Task: estimate the ML-DFT-r2SCAN result for Ni2 O6 Y1 Zr1 (P2$_1$/c).
Answer: spin polarization ratio at the Fermi level 100 %

Q: What does ML-DFT-r2SCAN give for Rb2Sr2Ca5 (Cmcm)?
A: The D$_{calc}$ is 1.89 g/cm³.

Q: What does ML-DFT-r2SCAN give for Ba1 Na2 Np1 O5 (Immm)?
A: The predicted band gap with SOC is 1.80 eV.

Task: estimate the ML-DFT-r2SCAN result for Mn3 O8 Si1 (P$\bar{3}$m1).
Answer: maximum local magnetic moment 2.50 μ_B